These calculated values have been blurred a little, so none is exact

We ran approximate r²SCAN on Hf-vacancy-assisted migration of Hf-site Zr in hafnium oxide HfO2 (P21/c, monoclinic) (monoclinic, -4 charge state) and found that its migration barrier (along [0 0 1]) is 3.39 eV. When interstitial C (C_i) diffusion in Si3N4 (P63/m, hexagonal) (β-phase, -2 charge state) is calculated with approximate r²SCAN, the migration barrier (along [0 0 1]) is 1.33 eV. When Sn migration by the interstitial mechanism in Ge (Fd-3m) (diamond-cubic, charge 0) is calculated with approximate HSE (remark: The lowest form's or the saddle's largest moves, in the smaller cell and then in HSE06, add up to over 0.8 Å, so HSE06's value is less sure), the migration barrier (in all three dimensions) is 1.16 eV. We ran approximate r²SCAN on interstitial Co (Co_i) diffusion in aluminum oxide Al2O3 (R-3c, rhombohedral) (corundum, +1 charge state, unpaired electrons: 2) and found that its migration barrier (within the (0 0 1) plane) is 3.27 eV. We ran approximate HSE on Be-vacancy-assisted migration of Be-site Zn in beryllium oxide BeO (P63mc, hexagonal) (wurtzite, -2 charge state) and found that its migration barrier (within the (0 0 1) plane) is 1.53 eV. We ran approximate r²SCAN on interstitial Sn (Sn_i) diffusion in scandium oxide Sc2O3 (Ia-3, cubic) (bixbyite, +4 charge state) and found that its migration barrier (in all three dimensions) is 2.63 eV. When interstitial S (S_i) diffusion in titanium oxide TiO2 (I41/amd, tetragonal) (anatase, +2 charge state) is calculated with approximate r²SCAN, the migration barrier (in all three dimensions) is 1.33 eV. When Ti-vacancy-assisted migration of Ti-site Nb in titanium carbide TiC (Fm-3m, cubic) (rock-salt) is calculated with approximate r²SCAN (remark: The search reached its limit of time before it had tried every likely hop, so a lower path is likelier than usual; The C atoms round a vacancy of Ti can bond to each other in many ways, of which a search meets only some), the migration barrier (in all three dimensions) is 7.13 eV. When interstitial P (P_i) diffusion in lanthanum aluminum oxide LaAlO3 (R-3c, rhombohedral) (rhombohedral, -1 charge state) is calculated with approximate HSE (remark: r2SCAN's barrier changed by -0.32 eV from the smaller supercell to the larger, so it may not be converged in the cell's size), the migration barrier (in all three dimensions) is 1.63 eV. We ran approximate r²SCAN on interstitial B (B_i) diffusion in titanium silicide TiSi2 (Fddd, orthorhombic) (C54) and found that its migration barrier (along [1 1 0]) is 1.96 eV. When interstitial Mg (Mg_i) diffusion in lanthanum oxide La2O3 (P-3m1, trigonal) (hexagonal, +2 charge state) is calculated with approximate r²SCAN (remark: The lowest form's or the saddle's largest moves, in the smaller cell and then in HSE06, add up to over 0.8 Å, so HSE06's value is less sure), the migration barrier (within the (0 0 1) plane) is 0.48 eV. When interstitial N (N_i) diffusion in Rh (Fm-3m, cubic) (fcc) is calculated with approximate r²SCAN, the migration barrier (in all three dimensions) is 1.17 eV. We ran approximate r²SCAN on B migration by the vacancy mechanism in C (Fd-3m) (diamond-cubic, on C's site, paired with a vacancy of C, charge -2, unpaired electrons: 1) and found that its migration barrier (in all three dimensions) is 3.03 eV. We ran approximate r²SCAN on interstitial Zn (Zn_i) diffusion in copper oxide Cu2O (Pn-3m, cubic) (cuprite, +2 charge state) (remark: In r2SCAN a form with the displaced host atom further from the guest, or the host further rearranged, lies up to 0.1 eV below the lowest compact form; The lowest form's or the saddle's largest moves, in the smaller cell and then in HSE06, add up to over 0.8 Å, so HSE06's value is less sure) and found that its migration barrier (in all three dimensions) is 0.07 eV. When interstitial Pd (Pd_i) diffusion in tin oxide SnO2 (P42/mnm, tetragonal) (rutile, +2 charge state) is calculated with approximate r²SCAN, the migration barrier (along [0 0 1]) is 0.24 eV. We ran approximate r²SCAN on interstitial Zr (Zr_i) diffusion in Si (Fd-3m, cubic) (diamond-cubic, +1 charge state, unpaired electrons: 3) (remark: If the spin changes on the way, to 1 unpaired electrons, the barrier in r2SCAN could be as low as 2.15 eV; If the spin changes on the way, to 1 unpaired electrons, the barrier in HSE06 could be as low as 2.20 eV) and found that its migration barrier (in all three dimensions) is 2.88 eV. We ran approximate r²SCAN on interstitial H (H_i) diffusion in Ti (P63/mmc, hexagonal) (hcp) and found that its migration barrier (in all three dimensions) is 0.46 eV. We ran approximate r²SCAN on interstitial Ga (Ga_i) diffusion in ZrSiO4 (I41/amd, tetragonal) (zircon-type, +1 charge state) and found that its migration barrier (along [0 0 1]) is 0.43 eV. When Al-vacancy-assisted migration of Al-site Ge in aluminum arsenide AlAs (F-43m, cubic) (zinc-blende, -2 charge state) is calculated with approximate r²SCAN, the migration barrier (in all three dimensions) is 2.22 eV.